The ML-estimated band gap of Au2RhLiY6O14 is 3.28 eV.
The ML-estimated band gap of FeLi2CsO3 is 2.91 eV.